Surrogate-model predictions (not calculations)

ML-HSE06+SOC run on MgS0.125Se0.875/InAs0.6875P0.3125 (substrate: InAs0.6875P0.3125(001)) (remark: this method failed a lab check) finished: band offset VBM(first layer) − VBM(second layer) = -1.61 eV
ML-HSE06+SOC run on Al0.5625Ga0.4375As/In0.8125Ga0.1875P (substrate: GaAs(001)) (remark: this method failed a lab check) finished: band offset VBM(first layer) − VBM(second layer) = 0.05 eV
ML-HSE06+SOC run on Si0.21875Ge0.75Sn0.03125/Si0.96875Sn0.03125 (substrate: Si(001)) (remark: this method failed a lab check) finished: band offset VBM(first layer) − VBM(second layer) = 0.76 eV
ML-HSE06+SOC run on In0.5Al0.5As0.8125P0.1875/In0.6875Al0.3125As on InP(110) (remark: this method failed a lab check) finished: band offset VBM(first layer) − VBM(second layer) = -0.24 eV
ML-HSE06+SOC run on Al0.4375Ga0.5625As/In0.4375Al0.5625As0.375P0.625 (substrate: InP(001)) (remark: this method failed a lab check) finished: band offset VBM(first layer) − VBM(second layer) = 0.38 eV
ML-HSE06+SOC run on Al0.4375Ga0.5625As/In0.125Al0.875As (substrate: Ge(001)) (remark: this method failed a lab check) finished: band offset VBM(first layer) − VBM(second layer) = 0.22 eV
ML-HSE06+SOC run on InAs/In0.5Al0.125Ga0.375As (substrate: InP(110)) (remark: this method failed a lab check) finished: band offset VBM(first layer) − VBM(second layer) = 0.26 eV
ML-HSE06+SOC run on ZnTe/Cd0.8125Mg0.1875Te (substrate: CdTe(001)) (remark: this method failed a lab check) finished: band offset VBM(first layer) − VBM(second layer) = 0.33 eV
ML-HSE06+SOC run on MgS0.4375Se0.5625/MgS0.5Se0.375Te0.125 (substrate: InAs(001)) (remark: this method failed a lab check) finished: band offset VBM(first layer) − VBM(second layer) = -0.49 eV
ML-HSE06+SOC run on Si0.75Ge0.25/Si0.34375Ge0.65625 (substrate: Si0.25Ge0.75(001)) (remark: this method failed a lab check) finished: band offset VBM(first layer) − VBM(second layer) = -0.21 eV
ML-HSE06+SOC run on In0.6875Al0.3125As0.3125Sb0.6875/AlSb (substrate: InP(001)) (remark: this method failed a lab check) finished: band offset VBM(first layer) − VBM(second layer) = 0.27 eV
ML-HSE06+SOC run on In0.0625Al0.5Ga0.4375As/Zn0.125Mg0.875S (substrate: GaAs(001)) (remark: this method failed a lab check) finished: band offset VBM(first layer) − VBM(second layer) = 2.27 eV
ML-HSE06+SOC run on In0.375Ga0.625As0.5P0.5/Si0.9375Sn0.0625 (substrate: Ge(110)) (remark: this method failed a lab check) finished: band offset VBM(first layer) − VBM(second layer) = -0.15 eV
ML-HSE06+SOC run on In0.1875Al0.8125P/In0.4375Ga0.5625As0.1875P0.8125 on AlAs0.5P0.5(001) (remark: this method failed a lab check) finished: band offset VBM(first layer) − VBM(second layer) = -0.64 eV
ML-HSE06+SOC run on Zn0.5Cd0.5Se/In0.5625Al0.4375P (substrate: GaAs(110)) (remark: this method failed a lab check) finished: band offset VBM(first layer) − VBM(second layer) = -0.08 eV
ML-HSE06+SOC run on AlAs0.5Sb0.5/In0.5Al0.4375Ga0.0625As0.875Sb0.125 on InP(001) (remark: this method failed a lab check) finished: band offset VBM(first layer) − VBM(second layer) = 0.01 eV